Approximate values from a learned model for possibly hypothetical materials (not simulated directly)

We ran ML-r2SCAN on Nb₄NiGa (P4/mcc) and found that its optical reflectivity R at 633 nm is 59.9 %.